Machine-learning estimates, not calculations

| crystal | space group | case | functional | remark | result |
|---|---|---|---|---|---|
| monoclinic HfO2 | P21/c | nearest-neighbour pair of the Ni interstitial and the N_i defect | ML-predicted HSE06 | shallow levels aren't counted | +3/+2 thermodynamic level below the CBM 3.81 eV |
| 3C-SiC | - | nearest-neighbor pair of sulfur in place of one silicon atom and phosphorus replacing a silicon atom | ML-HSE06 | shallow levels aren't counted | CBM-referenced depth of ε(+3/+2) 1.17 eV |
| wurtzite AlN | - | Fe_Al-Mg_Al pair | ML-estimated HSE06 | shallow levels aren't counted | E_C − ε(0/-1) 4.51 eV |
| rutile TiO2 | - | interstitial Cl next to interstitial Cu | ML-estimated HSE06 | shallow levels aren't counted | depth of the +1/0 level below the CBM 0.63 eV |